Surrogate-model predictions

We ran ML-predicted r2SCAN+rVV10 on Pnnm InS(100) on Cmcm Sr2Ta2O7(010) and found that its work of separation is 0.46 J/m².